Output of a DFT surrogate (not first-principles results)

[ML-r2SCAN] Zn₀.₄₆Si₀.₂₆W₀.₁₇Sn₀.₁₁Ox glass (remark: a learned potential made the glass): static dielectric constant = 10
[ML-r2SCAN] amorphous Sn44Zn44Ga12 oxide (remark: a learned potential made the glass): static dielectric constant = 14